According to ML-DFT (r2SCAN), K3Rh2O6 (R-3) has a plasma frequency of 0.8 eV.

At the ML-DFT (r2SCAN) level, La2Rh2Au3 (C2/m, #12) shows a shear modulus of 29 GPa.

At the ML-hybrid DFT (HSE06) level, Hg3SnO2F6 (P-3m1, #164) shows an electronic permittivity of 2.9.

According to an ML model of a dielectric-dependent hybrid with spin–orbit coupling, the β-Al1.25Ga0.75O3/β-Al1.5Ga0.5O3 interface on a (010) β-Ga2O3 substrate (remark: this method failed a lab check) has an electron barrier from the first layer into the second of 0.2 eV.